Estimated by a model fitted to DFT

formula	symmetry	case	theory	remark	result
monoclinic HfO2	P21/c	Li on Hf's site next to interstitial Na	estimated HSE06	shallow levels aren't counted	(2-/0) CTL above the VBM 1.46 eV
2H-aluminum nitride	-	titanium-carbon pair (Ti_Al–C_Al)	ML-HSE06	shallow levels aren't counted	(+/2+) CTL above the VBM 3.08 eV
4H-silicon carbide	-	tin-oxygen pair (Sn_Si–O_C)	ML-estimated HSE06	shallow levels aren't counted	(0/+) CTL above the VBM 1.96 eV
alpha-quartz silicon dioxide	-	potassium-vacancy pair (Kᵢ–V_Si)	ML-HSE06	shallow levels aren't counted	(0/+) CTL above the VBM 2.05 eV
β-Ga2O3	C2/m	C on O's site next to Mo on Ga's site	surrogate HSE06	shallow levels aren't counted	(6+/7+) CTL above the VBM 0.72 eV
c-boron nitride	-	titanium-manganese pair (Ti_B–Mn_B)	ML-predicted HSE06	shallow levels aren't counted	(+/2+) CTL above the VBM 0.97 eV
cubic indium sesquioxide	-	hydrogen-carbon pair (Hᵢ–Cᵢ)	ML-predicted HSE06	shallow levels aren't counted	(+/3+) CTL above the VBM 1.82 eV
wurtzite gallium(III) nitride	-	cadmium-silver pair (Cd_Ga–Ag_Ga)	ML-HSE06	shallow levels aren't counted	(2-/-) CTL above the VBM 1.34 eV